Machine-learning estimates, not calculations

{"compound": "orthorhombic Zr3AlN(001) deposited on hexagonal indium nitride (11-20)", "method": "estimated r2SCAN+rVV10", "remark": "this method failed a lab check: work of separation", "work of separation W_sep [J/m^2]": 3.22}
{"compound": "R-3m NaTmS2(10-14) on F-43m CdS(110)", "method": "estimated r2SCAN+rVV10", "work of separation W_sep [J/m^2]": 0.64}